Estimates for ideal, clean interfaces

Within ML-estimated r2SCAN+rVV10, trigonal V$_6$C$_5$ (0001) on top of cubic TiW (111) [bcc (111)] is found to have a separation work of 5.1 J m-2.
orthorhombic Ag$_3$Sn (001) on top of hexagonal ZrTe (10$\bar{1}$0) was studied in ML-estimated r2SCAN+rVV10, where its separation work equals 0.7 J m-2.
Within ML-estimated r2SCAN+rVV10, cubic SrTiO$_3$ (100) on top of cubic K$_3$OI (100) is found to have a separation work of 2.5 J m-2.
Within ML-estimated r2SCAN+rVV10, I4/mcm Ta5Si3(110) on Pbcn W2C(010) is found to have a separation work of 6.2 J m-2.
Within ML-estimated r2SCAN+rVV10, tetragonal TaO$_2$ (100) on top of cubic LiI (100) (remark: this method failed a lab check: work of separation) is found to have a separation work of 0.3 J m-2.
Within ML-estimated r2SCAN+rVV10, I-43m Pd16S7(110) on Pa-3 ZnSe2(110) (remark: this method failed a lab check: work of separation) is found to have a separation work of 1.7 J m-2.
Within ML-estimated r2SCAN+rVV10, cubic ZrC (100) on top of rhombohedral KYS$_2$ (0001) (remark: this method failed a lab check: work of separation) is found to have a separation work of 0.3 J m-2.
cubic Co (100) on top of TiO$_2$ (101) (I4$_1$/amd) was studied in ML-estimated r2SCAN+rVV10 (remark: this method failed a lab check: work of separation), where its separation work equals 1.5 J m-2.